# Learned estimates of DFT results (not calculations)

Calculations on SrCa7Mg2In4 (space group R-3m) with ML-r²SCAN yield a plasma frequency of 2.2 eV.